crystal, symmetry, functional, mean interband ε2 from 800 to 2500 nm
Au2 Mo1 Ta1, Cmm2, ML-r²SCAN, 38.8
HfTl3, Pm-3m, ML-r²SCAN, 44.8
Fe1 Ga2 Nb2, Fmm2, ML-r²SCAN, 37.8
F2 Ir1 Rh7, P-4m2, ML-r²SCAN, 71.7
Sc2CuTe4, Cmcm, ML-r2SCAN+rVV10, 9.8
Ni1 Rh1 Si2 Sr1, I-4m2, ML-r²SCAN, 26.8
Ca1 Sb1 Y1, P4/nmm, ML-r²SCAN, 9.7
Au5 Ca2 Ru2, P4/mmm, ML-r²SCAN, 38.6
Ce1 Zn3, P4/mmm, ML-r²SCAN, 45.5
Cu1 Ir8 Nd6, P321, ML-r²SCAN, 45.1
Au1 Ca1 La1 Si3, P6/mmm, ML-r²SCAN, 15.4
Ga1 La1 Pt2, P63/mmc, ML-r²SCAN, 35.5
Ge1 Pd1 Sr1 Zn2, P4/mmm, ML-r²SCAN, 17.1
Al1 Ir6 Mg2, P42/mnm, ML-r²SCAN, 51.0
MgAuGe, F-43m, ML-r²SCAN, 16.6
Hg3 Mg2 Sn1, Cmmm, ML-r²SCAN, 57.6
Ca1 Cu1 Si2 Zn1, I-4m2, ML-r²SCAN, 11.5
Au1 Cr1 Nb1 W1, F-43m, ML-r²SCAN, 50.0
Ge2 Ir2 Mg1 Si1, P-3m1, ML-r²SCAN, 17.6
Ni2 Sc1 Si2, I4/mmm, ML-r²SCAN, 29.6
Cr1 Mo4 Ta3, P4/mmm, ML-r²SCAN, 39.7
Al4 Yb1, I4/mmm, ML-r²SCAN, 36.8
Ag4 O1 Se2, Cmcm, ML-r²SCAN, 9.2
SrMn6Si9B6, Cmcm, ML-r²SCAN, 26.4
Mg1 Mo1 Ru2, P4/mmm, ML-r²SCAN, 30.7
Ga5 Mg6 Pd4 Sc2, I4/mmm, ML-r²SCAN, 45.4
Cu8 Re7 Zn8 Zr6, P-4, ML-r²SCAN, 42.8
Ag3 Si1 Tb2, Fmmm, ML-r²SCAN, 39.3
Mg2AlSn12PRh2, P42/mnm, ML-r²SCAN, 62.1
Co6 Mo1 W1, Pmm2, ML-r²SCAN, 48.3
Au10 Fe3 Mg2 Ru4, Im-3m, ML-r²SCAN, 53.4
Al2 B1 Ge2 Y1, P-1, ML-r²SCAN, 23.7